These calculated values have been blurred a little, so none is exact

We ran approximate HSE06 on an empty O lattice site adjacent to C at a site normally held by O in alpha-Al2O3 (remark: C_O–v_O(+6) can rearrange into a lower defect; the host may rearrange around C_O–v_O(+6); C_O–v_O(+6) may not be converged; C_O–v_O(+5) can rearrange into a lower defect; C_O–v_O(+5) may not be converged) and found that its transition level below conduction band (+6/+5) is 6.95 eV.
We ran approximate HSE06 on the C_O-Sr_Zr complex in monoclinic ZrO2 and found that its ε(+2/0) measured down from the conduction band edge is 1.66 eV.
When C on B's site next to a vacancy of B in zinc-blende BN is calculated with approximate HSE06, the CBM-referenced depth of ε(0/-1) is 4.05 eV.
When C on the O sublattice and Si occupying one Hf site on neighbouring sites in polar orthorhombic HfO2 is calculated with approximate HSE06 (remark: some electrons of C_O–Si_Hf(-4) may be the host's own), the depth of the -2/-4 level below the CBM is 0.6 eV.
We ran approximate HSE06 on Ta substituting for W beside an O atom occupying a Se site in 2H-WSe2 and found that its distance of the 0/-1 level below the conduction band is 1.13 eV.
When Be on Si's site next to Sc on Si's site in 4H-SiC (space group P63mc) is calculated with approximate HSE06 (remark: Be_Si–Sc_Si can rearrange into a lower defect), the E_C − ε(-2/-3) is 1.35 eV.
We ran approximate HSE06 on Zn on the Cu site beside Mg on the Cu site in cuprite Cu2O (remark: the host may rearrange around Mg_Cu–Zn_Cu(+1); the host may rearrange around Mg_Cu–Zn_Cu(0)) and found that its transition level below conduction band (+1/0) is 0.81 eV.
When a Mg_Ga substitution paired with magnesium substituting for gallium in β-Ga2O3 is calculated with approximate HSE06, the ε(+1/0) measured down from the conduction band edge is 4.06 eV.
We ran approximate HSE06 on substitutional Ta on the W site adjacent to a vacancy left by a missing W atom in tungstenite (WS2) (space group P63/mmc) (remark: Ta_W–v_W(-3) may not be converged) and found that its transition level below conduction band (-2/-3) is 0.03 eV.
We ran approximate HSE06 on yttrium at a zirconium site next to a vacant oxygen site in HfZrO4 (space group Pc) (an ordered alloy) and found that its -1/-3 transition level relative to the CBM (downward) is 0.25 eV.
We ran approximate HSE06 on a vacancy on the Mg site beside N replacing an O atom in rock-salt MgO (remark: N_O–v_Mg can rearrange into a lower defect) and found that its energy of the -2/-3 transition below the conduction band bottom is 2.04 eV.
When Si vacancy in zinc-blende SiGe (space group F-43m) (an ordered alloy) is calculated with approximate HSE06 (remark: at or just beyond a band edge in HSE06), the energy of the +2/+1 transition below the conduction band bottom is 0.74 eV.
We ran approximate HSE06 on a N_O substitution next to a Sr_La substitution in hexagonal La2O3 (remark: the host may rearrange around N_O–Sr_La(+2); the host may rearrange around N_O–Sr_La(+1)) and found that its E_C − ε(+2/+1) is 3.38 eV.
We ran approximate HSE06 on Be on Ga's site next to Zn on Ga's site in In0.5Ga0.5As, with In and Ga in alternate (001) planes (the real alloy is mostly random) (remark: at or just beyond a band edge in HSE06) and found that its E_C − ε(0/-2) is 0.55 eV.
When Zn replacing an Al atom next to a vacancy on the N site in wurtzite AlN is calculated with approximate HSE06 (remark: at or just beyond a band edge in HSE06), the E_C − ε(-2/-3) is -0.41 eV.
We ran approximate HSE06 on the Zn vacancy in the first coordination shell of a vacant Zn site in zinc-blende ZnS (remark: v_Zn–v_Zn(0) can rearrange into a lower defect; v_Zn–v_Zn can rearrange into a lower defect) and found that its 0/-2 thermodynamic level below the CBM is 1.93 eV.
We ran approximate HSE06 on a nearest-neighbor pair of an O_i interstitial and Sn substituting for In in crystalline InGaZnO4, with Ga and Zn ordered in rows and found that its E_C − ε(+2/+1) is 3.14 eV.